Machine-learning estimates, not calculations

When YZn (100) [Pm-3m]/YIr2 (111) [Fd-3m] is calculated with surrogate r2SCAN+rVV10, the ideal work of separation is 3.6 J/m2.

When Co2FeSi (110) [Fm-3m]/InTe (110) [Fm-3m] is calculated with surrogate r2SCAN+rVV10, the ideal work of separation is 1.9 J/m2.

We ran surrogate r2SCAN+rVV10 on Cu (100) [Fm-3m]/ScAuSn (100) [F-43m] (remark: this method failed a lab check: work of separation) and found that its ideal work of separation is 2.3 J/m2.

We ran surrogate r2SCAN+rVV10 on AuZn (100) [Pm-3m]/CaAg (001) [Cmcm] and found that its ideal work of separation is 2.3 J/m2.

We ran surrogate r2SCAN+rVV10 on Ru (10-11) [P63/mmc]/Pt3Ge (101) [I4/mcm] and found that its ideal work of separation is 4.5 J/m2.

We ran surrogate r2SCAN+rVV10 on MoO2 (101) [P42/mnm]/TiRe (110) [Pm-3m] and found that its ideal work of separation is 3.9 J/m2.

We ran surrogate r2SCAN+rVV10 on ThGe (100) [Fm-3m]/Ti (10-10) [P63/mmc] and found that its ideal work of separation is 2.9 J/m2.

When Pm-3m TbMg(110) on Pnma NdGaO3(110) is calculated with surrogate r2SCAN+rVV10 (remark: this method failed a lab check: work of separation), the ideal work of separation is 2.2 J/m2.

We ran surrogate r2SCAN+rVV10 on NbGa3 (101) [I4/mmm]/GaSb (110) [F-43m] (remark: this method failed a lab check: work of separation) and found that its ideal work of separation is 1.6 J/m2.

We ran surrogate r2SCAN+rVV10 on NiAl(110) on LaInO3(010) (orthorhombic perovskite structure) (remark: this method failed a lab check: a work of adhesion's change between two substrates) and found that its ideal work of separation is 2.4 J/m2.

We ran surrogate r2SCAN+rVV10 on NbP (101) [I41md]/NbPd3 (101) [I4/mmm] and found that its ideal work of separation is 4.2 J/m2.

When CuBr (110) [F-43m]/BaTe2 (112) [I4/mcm] is calculated with surrogate r2SCAN+rVV10, the ideal work of separation is 0.6 J/m2.

We ran surrogate r2SCAN+rVV10 on Fm-3m Rh(100) on R-3m Ti5Al2C3(0001) and found that its ideal work of separation is 6.3 J/m2.

When Gd2BiO2 (001) [I4/mmm]/MoP (0001) [P-6m2] is calculated with surrogate r2SCAN+rVV10, the ideal work of separation is 3.3 J/m2.

We ran surrogate r2SCAN+rVV10 on P63/mmc Ta2AlC(0001) on Pm-3m TmMg(100) and found that its ideal work of separation is 3.4 J/m2.

When NiAl (111) [Pm-3m]/InS (101) [Pnnm] is calculated with surrogate r2SCAN+rVV10 (remark: this method failed a lab check: work of separation), the ideal work of separation is 1.6 J/m2.